Estimates, from a fitted model

# ML-estimated refractive index; ML-estimated band gap E_g [eV]; ML-estimated highest Γ-point phonon frequency [cm⁻¹]; ML-estimated thermal conductivity [W/(m K)]; ML-estimated formation enthalpy [eV atom⁻¹]
Rb1.6K0.4PdC2 = 2.32 2.73 1872 2.28 -0.05
ZnIn0.1Ge0.9N2 = 2.31 2.87 786 19.0 -0.38
Ca0.38Eu0.31Ba0.2635Ag0.0465F2 = 1.48 4.25 429 1.66 -4.1
AsPS4 = 2.44 2.62 565 2.34 -0.23
Na2Li2BePdCl8 = 1.63 2.34 547 0.94 -1.7
TlCdSiF7 = 1.49 6.15 737 0.94 -2.8
Eu5Ge2As6 = 3.47 0.75 247 1.48 -1.0
CsBaH3 = 1.79 4.13 788 2.03 -0.48